Q: What does ML-r2SCAN give for Cu31O16 (R-3m, rhombohedral)?
A: The formation energy is -0.48 eV/atom.

Q: What does ML-r2SCAN give for MgPbLa8Si6O26 (P3, trigonal)?
A: The formation energy is -3.41 eV/atom.

Q: What does ML-r2SCAN+rVV10 give for Mg3Cu2SnSe2S4 (P-1, triclinic)?
A: The formation energy is -0.95 eV/atom.

Task: estimate the ML-r2SCAN result for Ti4Mo3Cu (Pmmm).
Answer: formation energy -0.09 eV/atom